Task: estimate the ML-r2SCAN result for BaRu2C2 [#70].
Answer: vibrational free energy at 600 K -80 meV per atom

Task: estimate the ML-r2SCAN+rVV10 shifted to the HSE06 gap result for C25H20Cl4Mg8S4Si [#82].
Answer: predicted onset–gap separation (E_onset − E_gap) 0.184 eV